Compound; Method; Unrelaxed work of separation W_sep [J/m²]
Os(0001) contact to antimonene monolayer; ML-r²SCAN+rVV10; 1.8
NbN(100) contact to arsenene monolayer; ML-r²SCAN+rVV10; 1.4
HfSiS contact to TiS3 monolayer; ML-r²SCAN+rVV10; 0.3
monolayer MoTe2 on NbS2; ML-r²SCAN+rVV10; 0.4
graphite contact to BiOI monolayer; ML-r²SCAN+rVV10; 0.3
Ag(111) contact to GeSe monolayer; ML-r²SCAN+rVV10; 0.9
monolayer h-BN on NiSi2(110); ML-r²SCAN+rVV10; 0.3
VS2 contact to BiOI monolayer; ML-r²SCAN+rVV10; 0.3